CaAc3H4N5 in P21/c by ML-r2SCAN meta-GGA → mean sound speed 2.60 km s⁻¹
VTc5Cr4 in P4/mmm by ML-r2SCAN meta-GGA → mean sound speed 3.94 km s⁻¹
ZnN4H8I2 in P-1, #2 by ML-r2SCAN+rVV10 → mean sound speed 1.68 km s⁻¹
Mn2CrB4 in Immm, #71 by ML-r2SCAN meta-GGA → mean sound speed 6.40 km s⁻¹